# A fitted model's guesses for real and hypothetical materials

Ac₂O₂S [P3̄m1] / ML-DFT (r2SCAN) / bulk modulus B0: 96 GPa